Compound	Method	Remark	εs
glassy Ge7In63Te30	ML-DFT (r2SCAN)	a learned potential made the glass	32.1